# Predictions of a model fitted to DFT for real and hypothetical materials (not calculations)

Crystal & Symmetry & Case & Functional & Remark & Result \\
\hline
rhombohedral Gd2O3 & R-3c & (01-12) surface plane & ML-r²SCAN & - & valence band maximum below the vacuum level 4.6 eV \\
P63/mmc MoTe2(0001) with a Pm-3m TbHg(110) overlayer & - & - & ML-r2SCAN+rVV10 & this method failed a lab check & work of separation per unit area 0.9 J/m2 \\